Compound & Symmetry & Method & Phonon-limited resistivity at 300 K [μΩ cm] \\
\hline
Pa$_3$Ge$_3$Sb$_4$Se$_3$ & Cm, monoclinic & ML-PBEsol with spin–orbit coupling & 78 \\
Tm$_5$Pt$_2$ & C2/c, monoclinic & ML-r²SCAN & 178 \\
PrBe$_2$In$_2$ & P$\bar{6}$m2, hexagonal & ML-r²SCAN & 22.8 \\
Cs$_2$PtAu$_3$Se$_6$ & Cmcm, orthorhombic & ML-r²SCAN & 121 \\
Ti$_8$C$_2$N$_3$ & C2/m, monoclinic & ML-r²SCAN & 49 \\
Ca$_4$NiZn$_3$ & Pmm2, orthorhombic & ML-r²SCAN & 23.6 \\
CaMg$_2$Rh & Cmcm, orthorhombic & ML-r²SCAN & 15.9 \\
SrCaRhGa & R3m, rhombohedral & ML-r²SCAN & 24.8 \\